Estimated by a model fitted to DFT

Within surrogate HSE06, Ga_i-V_O in β-Ga2O3 (space group C2/m, #12) is found to have a binding energy (positive if they attract) (v_O(0) + Ga_i(+1) + 2 e⁻ → v_O–Ga_i(-1)) of 1.13 eV.